Predictions of a model fitted to DFT (not first-principles results):

With ML-r²SCAN+U, we obtain for Fr2AgInCl6 (Fm-3m) an E_f of -1.68 eV atom⁻¹.

Calculations on silicon replacing aluminum in ordered AcGa0.5Al0.5O3 (P2_1/m) with ML-r²SCAN with HSE06 band edges (remark: further charges may be stable) yield a (+/0) donor level above the valence band of 5.19 eV.

Calculations on Sr2Bi2O2S3 (P-1) with ML-r²SCAN yield a m_e* of 0.60 m_e.

With ML-r²SCAN, we obtain for a crystalline Ag3Ti/a-Al2O3 gate stack, with 2 interfacial O atoms per nm² (remark: a learned potential made the glass) a work of separation W_sep without relaxation of 2.34 J/m^2.

With ML-HSE06 + spin-orbit coupling, we obtain for InAlSb (In fraction 0.4375)/InAsP (P fraction 0.1875), pseudomorphic on InAs(001) (remark: this method failed a lab check) a conduction band lineup (InAs0.8125P0.1875 measured from In0.4375Al0.5625Sb) of -1.23 eV.

With ML-r²SCAN with hybrid band edges, we obtain for the a-Si0.7Al0.3O1.85/In2AsP interface (remark: a learned potential made the glass; this method failed a lab check) a conduction-edge offset (Si0.7Al0.3O1.85 minus In2AsP) of 4.61 eV.

Calculations on C18H18N2S2 (Cc) with ML-r²SCAN+rVV10 yield a m_e* of 4.5 m_e.

With ML-r²SCAN+rVV10, we obtain for Ni(001) on a CaWO4(001) (scheelite type) substrate (remark: this method failed a lab check) a work of separation W_sep of 1.10 J/m^2.

Calculations on Sr(111) on a CoSi2(110) (fluorite type) substrate with ML-r²SCAN+rVV10 (remark: this method failed a lab check) yield a work of separation W_sep of 2.36 J/m^2.

Calculations on YCu3Sc2S6 (Pnma) with ML-r²SCAN yield an average linear thermal expansion coefficient at 300 K of 12.4 ppm/°C.

With ML-r²SCAN with HSE06's shift, we obtain for amorphous Si84Zr10B6 oxide (remark: a learned potential made the glass; this method failed a lab check) a predicted optical band gap E_g from the Tauc plot of 6.28 eV.

With an ML model of the study of adsorption in HSE06 (starting from r²SCAN+rVV10's structures), we obtain for the (10-14) surface of AlInCo3P2Rh3 (R-3m) an energy of adsorption of CO from the Heyd–Scuseria–Ernzerhof (HSE06) functional of -2.00 eV.